Values estimated by a neural network for known or invented materials (not simulated directly):

With ML-r²SCAN+rVV10, we obtain for Te0.79B0.13Ca0.08OxNy glass (N/(N+O) = 0.19) (remark: a learned potential made the glass) a formation energy of -1.22 eV/atom.
With ML-r²SCAN+rVV10, we obtain for chalcopyrite CdSnSb2 an average linear thermal expansion coefficient at 300 K of 5.6 10⁻⁶/K.
With ML-r²SCAN+rVV10, we obtain for P-3m1 SrMg2Sb2(0001) on 6H SiC(0001)B (remark: this method failed a lab check) a W_sep of 2.33 J/m2.
Calculations on amorphous SiO2/HfO2 with an oxide layer of 75% Li and 25% Y with ML-r2SCAN meta-GGA (remark: a learned potential made the glass; this method failed a lab check; the HfO2 is largely crystalline) yield a change in threshold voltage of -0.757 V.
Calculations on In(101)/YF3(001) (β-YF3 structure) with ML-r²SCAN+rVV10 with HSE06 band edges yield a Schottky barrier to the conduction band of 3.93 eV.
Calculations on the (112) BaEuF4 surface (I4_1/amd, tetragonal) (from the bulk band edges) with ML-r2SCAN meta-GGA yield an IP of 2.48 eV.
Calculations on Fm-3m MgO(100) on P63/mmc CaIn2P2(10-10) with ML-r²SCAN+rVV10 with HSE06 band edges yield a valence band offset (film relative to the substrate) of -4.04 eV.
Calculations on the (010) Sc6ZnIn5 surface (Cmmm, orthorhombic) with ML-r2SCAN meta-GGA yield an E_vac − EF of 3.87 eV.
Calculations on YTh4Ir5 (I4/m, tetragonal) with ML-r²SCAN, quasi-harmonic to first order yield a r²SCAN orientation-averaged coefficient of linear thermal expansion at 300 K of 8.5 10⁻⁶/K.
With ML-r²SCAN+rVV10, we obtain for Si0.44Al0.28B0.17Zr0.11OxNy glass (N/(N+O) = 0.22) (remark: a learned potential made the glass) an E-modulus of 107 GPa.
With ML-r²SCAN+rVV10 with HSE06 band edges, we obtain for O vacancy in ZnGeP2H3C2O10 (Cm) (remark: further charges may be stable) a (1+/0) CTL above the VBM of 1.69 eV.
With ML-r²SCAN0, we obtain for Lu2Cd3Bi2O9 (P2_1/c, monoclinic) a low-frequency dielectric constant of 17.1.
With ML-r²SCAN+rVV10, we obtain for a Ni(100) contact to ZrS2 monolayer a work of adhesion W_adh for rigid separation of 2.08 J/m2.
Calculations on the junction between Ca0.5Pb0.5ZrO3 and NaSbO3 on a (001) La0.5Bi0.5ScO3 substrate with an ML model of a dielectric-dependent hybrid with spin–orbit coupling (remark: this method failed a lab check) yield a conduction band offset (second layer relative to the first layer) of -3.07 eV.
With ML-r2SCAN meta-GGA, we obtain for Pb2MgUO6 (P2_1/c, monoclinic) (at 300 K) an isotope-pure lattice thermal conductivity (LTC) of 1.61 W m-1 K-1.
With ML-r²SCAN+rVV10, we obtain for Sn(100)/MgTiO3(10−14) (ilmenite structure) (remark: this method failed a lab check) a W_sep of 0.50 J/m2.
Calculations on a-SiO2/a-HfO2 (Be oxide layer, 3.6×10¹⁴ cations cm⁻²) with ML-r2SCAN meta-GGA (remark: a learned potential made the glass; this method failed a lab check; the HfO2 is largely crystalline) yield a change in threshold voltage of 0.054 V.
With an ML model of an optimally tuned hybrid with spin-orbit coupling, we obtain for ordered Mg0.25Hg0.25Zn0.5Se (I-42m, tetragonal) a predicted band gap of 2.31 eV.
With ML-r2SCAN meta-GGA, we obtain for the (11-20) TiN3Sb2C2 surface (P3m1, trigonal) a γ_surf of 0.63 J/m2.
With ML-r²SCAN+rVV10, we obtain for amorphous P88Au12 oxide (remark: a learned potential made the glass) an E-modulus of 53 GPa.
With ML-r²SCAN+rVV10, we obtain for CdAlBr4 (2L) (remark: this method failed a lab check) a work of separation W_sep of 0.174 J/m2.
Calculations on a pair of Ga_Gd and Gd_Ga antisite defects in GdIr2Ga2 (P4/nmm, tetragonal) (charge: 0) with ML-r2SCAN meta-GGA yield a formation energy of a close antisite pair of 2.52 eV.
Calculations on a Ru(0001) contact to Sb2Te3 monolayer with ML-r²SCAN+rVV10 yield a work of adhesion W_adh for rigid separation of 1.99 J/m2.
With ML-r²SCAN with hybrid band edges, we obtain for amorphous HfO2 on InAs (remark: a learned potential made the glass; this method failed a lab check) an electron injection barrier of 3.40 eV.